Surrogate-model predictions

germanium, complex of substitutional vanadium and substitutional Lu by ML-predicted DFT-HSE06 => Eb (Fermi level at the valence band maximum, energy released on pairing) 0.71 eV
wurtzite ZnO, extra Fe atom between lattice sites as a nearest neighbour of the Al_Zn substitutional defect by surrogate HSE06 (remark: shallow levels aren't counted) => transition level above valence band (+2/+1) 1.94 eV
cubic diamond (C), complex of Te substituting for C and an extra, interstitial Mn atom by estimated HSE06 => energy gain upon Te_C(0) + Mn_i(0) → Te_C–Mn_i(0) 2.02 eV
ZrSiO4 in I41/amd, C replacing a Zr atom paired with substitutional Sn on the Zr sublattice by estimated HSE06 (remark: shallow levels aren't counted) => transition level above valence band (-2/-4) 5.31 eV
c-Si, Pd_Si-Sn_Si complex by estimated HSE06 => E_B (neutral) 0.24 eV
rutile GeO2, Fe_Ge-Sn_Ge pair by ML-predicted HSE06 => energy lowering upon pairing, Fe_Ge(+2) + Sn_Ge(0) → Fe_Ge–Sn_Ge(+2) 0.09 eV
wurtzite GaN, Sn in place of one Ga atom beside Li substituting for Ga by ML-predicted HSE06 => binding energy of the +1 complex 0.26 eV
rock-salt MgO, -1 state of mobile interstitial Cl by ML-estimated HSE06 => activation energy for migration 1.41 eV
polar orthorhombic HfO2, nearest-neighbour configuration of a single Ta atom replacing Hf and one C atom in place of a host Hf atom by surrogate HSE06 => complex binding energy, C_Hf(-4) + Ta_Hf(-3) → C_Hf–Ta_Hf(-7) -0.23 eV
orthorhombic Si2N2O, nearest-neighbor pair of B substituting for Si and substitutional Ag on the Si sublattice by estimated HSE06 (remark: shallow levels aren't counted) => -2/-3 level relative to the VBM 3.27 eV
zinc-blende GaAs, 1NN complex of a vacant Ga site with Mo occupying one Ga site by estimated HSE06 => binding energy (positive if they attract) (Mo_Ga(+1) + v_Ga(-2) → Mo_Ga–v_Ga(-1)) 1.24 eV
SiC, As_Si-V_Si pair with charge +3, 3C by ML-estimated HSE06 => migration barrier 7.28 eV
rutile SnO2, antimony on the tin site beside a beryllium atom occupying a tin site by surrogate HSE06 => binding energy for all-neutral constituents 2.43 eV
monoclinic ZrO2 in P21/c, Ge substituting for Zr adjacent to Ni at a site normally held by Zr by ML-estimated HSE06 => binding energy (attraction positive) for Ge_Zr(0) + Ni_Zr(-1) → Ge_Zr–Ni_Zr(-1) 0.36 eV
α-quartz SiO2 in P3221, Si monovacancy paired with an interstitial H atom at nearest-neighbour distance by surrogate HSE06 => binding energy associated with v_Si(-2) + H_i(+1) → v_Si–H_i(-1) 4.68 eV
zinc-blende SiGe in F-43m, nitrogen on the silicon site beside a Hf_Si substitution, an ordered alloy by surrogate HSE06 (remark: shallow levels aren't counted) => transition level for +1/0 relative to the VBM 0.34 eV
TiO2 in P42/mnm, Fe migration by the interstitial mechanism, rutile, charge +3 by ML-r2SCAN => migration barrier 1.07 eV
bulk 2H-WS2, vacancy on the W site beside Ge replacing a W atom by ML-HSE06 (remark: shallow levels aren't counted) => 0/-1 level relative to the VBM 0.2 eV
Al2O3 in R-3c, migration of interstitial Fe, corundum, charge +4 by ML-predicted r2SCAN => migration barrier 4.05 eV
InP, diffusing Mo interstitials with charge 0, zinc-blende by ML-estimated HSE06 => diffusion barrier 1.27 eV
hexagonal La2O3 in P-3m1, one In atom in place of a host La atom as a nearest neighbour of K at an interstitial site by estimated HSE06 => binding energy (positive if they attract) (between neutral defects) 0.83 eV
Hf0.5Zr0.5O2 in hafnia's polar orthorhombic form, with Hf and Zr in alternate (001) planes, Y on the Hf sublattice in the first coordination shell of a single Sc atom replacing Hf by ML-predicted HSE06 => complex binding energy, Sc_Hf(0) + Y_Hf(0) → Sc_Hf–Y_Hf(0) 0.9 eV
β-Ga2O3, C-on-O substitution immediately neighbouring the Ge-on-Ga substitution by ML-HSE06 => binding energy of the pair in charge state +5 -1.06 eV
BeO, interstitial S atoms in the -2 charge state, wurtzite by surrogate r2SCAN => diffusion barrier 2.4 eV
TiN, N-site Sc with an adjacent N vacancy, rock-salt by ML-estimated r2SCAN => migration energy 4.14 eV
CaF2 in Fm-3m, diffusing In interstitials carrying total charge +1, fluorite-type by surrogate HSE06 => migration barrier 1.22 eV
tetragonal SrTiO3, Al on the Ti sublattice and Cd substituting for Sr on neighbouring sites by ML-estimated HSE06 => binding energy (positive if they attract) (between neutral defects) 0.07 eV
c-In2O3, In_O-Ta_In complex by ML-predicted HSE06 => pair binding energy for a Fermi level at the host's own trapped hole's level -2.28 eV
3C-GaP, Mn at an interstitial site directly beside interstitial Fe by surrogate HSE06 => association energy for Fe_i(0) + Mn_i(+1) → Fe_i–Mn_i(+1) 0.54 eV
β-Si3N4, Te at a N site next to an O atom at an interstitial site by surrogate HSE06 (remark: shallow levels aren't counted) => transition level for +2/+1 relative to the VBM 0.52 eV